Machine-learning estimates for possibly hypothetical materials

When amorphous Al60Nb27Hf13 oxide is calculated with ML-r2SCAN+rVV10 (remark: a learned potential made the glass), the E-modulus is 133 GPa.

We ran ML-r2SCAN+rVV10 on amorphous Zr56Sc44 oxynitride with 44% N (remark: a learned potential made the glass) and found that its E-modulus is 148 GPa.

We ran ML-r2SCAN+rVV10 on glassy Si-Al-Y-O-N (cation ratio Si:Al:Y = 53:41:6, N/(N+O) = 0.71) (remark: a learned potential made the glass) and found that its E-modulus is 202 GPa.

When glassy La-Hf-O-N (cation ratio La:Hf = 95:5, N/(N+O) = 0.65) is calculated with ML-r2SCAN+rVV10 (remark: a learned potential made the glass), the E-modulus is 64 GPa.

We ran ML-r2SCAN+rVV10 on glassy Ta–As–Se (25 at.% Ta, 43 at.% As and 32 at.% Se) (remark: a learned potential made the glass) and found that its E-modulus is 43 GPa.

When amorphous Zr60Sr25Ge15 oxide is calculated with ML-r2SCAN+rVV10 (remark: a learned potential made the glass), the E-modulus is 98 GPa.

When glassy Hf–O (71 at.% Hf and 29 at.% O, mass density 2.630 g cm⁻³) is calculated with ML-r2SCAN+rVV10 (remark: a learned potential made the glass), the E-modulus is 158 GPa.

When glassy yttrium silicon titanium oxide (Si/(Y+Si+Ti) = 0.16, Ti/(Y+Si+Ti) = 0.08) is calculated with ML-r2SCAN+rVV10 (remark: a learned potential made the glass), the E-modulus is 109 GPa.

When glassy Co–Fe–Si–B (37 at.% Co, 17 at.% Fe, 29 at.% Si and 17 at.% B) is calculated with ML-r2SCAN (remark: a learned potential made the glass; the modulus is about 15% above a fully relaxed glass's), the E-modulus is 193 GPa.

When amorphous Se71In17Ge12 oxide is calculated with ML-r2SCAN+rVV10 (remark: a learned potential made the glass), the E-modulus is 43 GPa.

We ran ML-r2SCAN+rVV10 on glassy Ti–S (9 at.% Ti and 91 at.% S) (remark: a learned potential made the glass) and found that its E-modulus is 13 GPa.

When amorphous Zn71Ga24In5 oxide is calculated with ML-r2SCAN+rVV10 (remark: a learned potential made the glass), the E-modulus is 93 GPa.